Predictions of a model fitted to DFT for materials that may not exist (not first-principles results):

Cu on Sr's site in Sr2(O2)F2 (space group C2/m) was studied in an ML model of the study of a defect (r²SCAN+rVV10, against HSE06's band edges, with one trapped carrier's self-interaction removed) (remark: further charges may be stable), where its defect formation energy at mid-gap under the most favorable growth conditions equals 1.68 eV.

Interstitial H in Sr2TaN3 (space group C2/c) (in the growth that favours it most) was studied in ML-r²SCAN with HSE06 band edges (remark: further charges may be stable), where its formation energy (EF = Eg/2) equals 0.73 eV.

Within ML-r²SCAN+rVV10 with HSE06 band edges, iodine substituting for tellurium (I(Te)) in GeTe (space group R3m, no. 160) (defect formation energy minimized over growth conditions) (remark: further charges may be stable) is found to have a formation energy (EF = Eg/2) of 1.56 eV.

A vanadium vacancy (Vac(V)) in columbite-type V₂CdO₆ (defect formation energy minimized over growth conditions) was studied in ML-r²SCAN with HSE06 band edges (remark: further charges may be stable), where its formation energy (EF = Eg/2) equals 6.00 eV.